Surrogate-model predictions

At the ML-HSE06 level, the Cl_F substitutional defect adjacent to Ge at a site normally held by Ca in fluorite CaF2 shows a defect-pair binding energy for Cl_F(0) + Ge_Ca(+2) → Cl_F–Ge_Ca(+2) of 1.43 eV. At the surrogate HSE06 level, the S_O-F_i complex in alpha-quartz SiO2 shows a complex binding energy for total charge +2 of 2.76 eV. According to ML-HSE06, O on the Te sublattice and an empty Zn lattice site on neighbouring sites in ZnTe (F-43m) has a binding energy of the complex formed via O_Te(0) + v_Zn(-2) → O_Te–v_Zn(-2) of 0.38 eV. According to ML-predicted HSE06, the nearest-neighbour configuration of the Se-on-Si substitution and a single Pt atom replacing Si in zinc-blende SiGe (F-43m) (an ordered alloy) (remark: shallow levels aren't counted) has a ε(+2/+1) − E_V of 0.15 eV. According to ML-HSE06, the Sr_Hf substitutional defect next to the Co interstitial in ferroelectric orthorhombic HfO2 has a binding energy at E_F = the conduction band's bottom of -0.17 eV. According to estimated HSE06, a vacant Al site immediately neighbouring one O atom in an interstitial position in α-Al2O3 has a Fermi-level-dependent binding energy at the valence band's top of 1.6 eV. At the ML-predicted HSE06 level, the Lu_Be substitutional defect adjacent to the S-on-O substitution in wurtzite BeO (P63mc) shows a binding energy (positive if they attract) (Lu_Be(+1) + S_O(+2) → Lu_Be–S_O(+3)) of -0.48 eV. According to ML-estimated HSE06, the interstitial In atom, q = +1 in ZrSiO4 (zircon-type) has a migration barrier of 0.28 eV. According to surrogate HSE06, a nearest-neighbor pair of a Mo_Ti substitution and gallium on the oxygen site in anatase (TiO2) (remark: shallow levels aren't counted) has a transition level above valence band (+7/+5) of 1.99 eV. At the ML-estimated HSE06 level, the Ag_Si-O_i complex in 4H-SiC (remark: shallow levels aren't counted) shows a -1/-2 level, VBM-referenced of 2 eV. According to estimated HSE06, Sc on the Al site beside P on the Al site in wurtzite AlN has a binding energy in the neutral charge state of 0.49 eV. According to surrogate HSE06, the C_Ga-Ti_Ga pair in wurtzite GaN (remark: shallow levels aren't counted) has a transition level below conduction band (+2/+1) of 0.77 eV.